Estimated by a model fitted to DFT

Q: What does estimated r2SCAN+rVV10 give for a TiSi2(010) [Cmcm]/tetragonal ZnP2(001) junction (remark: this method failed a lab check: work of separation)?
A: The ideal work of separation is 1.82 J/m².

Q: What does estimated r2SCAN+rVV10 give for the B-type pentoxide-structured Nb2O5(111)/Ce(111) interface (remark: this method failed a lab check: a work of adhesion's change between two substrates)?
A: The ideal work of separation is 2.76 J/m².

Task: estimate the estimated r2SCAN+rVV10 result for an α2-Ti3Al(0001)/bcc Na(100) junction.
Answer: ideal work of separation 1.16 J/m²

Q: What does estimated r2SCAN+rVV10 give for a rhombohedral SrCN2(01-12)/monoclinic LaTaO4(100) junction?
A: The ideal work of separation is 1.37 J/m².

Q: What does estimated r2SCAN+rVV10 give for an orthorhombic LaRh(010)/bcc V(110) junction?
A: The ideal work of separation is 2.86 J/m².

Task: estimate the estimated r2SCAN+rVV10 result for a tetragonal MnF2(101)/trigonal SrMg2Bi2(10-11) junction.
Answer: ideal work of separation 0.8 J/m²

Task: estimate the estimated r2SCAN+rVV10 result for I4/mcm CuAl2(211) on Fm-3m K2Te(110) (remark: this method failed a lab check: work of separation).
Answer: ideal work of separation 0.65 J/m²

Task: estimate the estimated r2SCAN+rVV10 result for a tetragonal SrMoO4(001)/tetragonal BaSrTi2O6(110) [perovskite (100)] junction.
Answer: ideal work of separation 1.25 J/m²